Learned estimates of DFT results for known or invented materials (not calculations)

1. TaN (100)/ZrS3 monolayer contact: ML-r2SCAN+rVV10 with HSE06 band edges (remark: this method failed a lab check) ΦBn 0.06 eV